Estimates for ideal, clean interfaces

* film of WSe2 (0001) on NaCl (110): ML-r²SCAN+rVV10 work of interfacial separation 0.24 J/m^2
* film of TaSb2 (001) on Be (10-10): ML-r²SCAN+rVV10 work of interfacial separation 2.93 J/m^2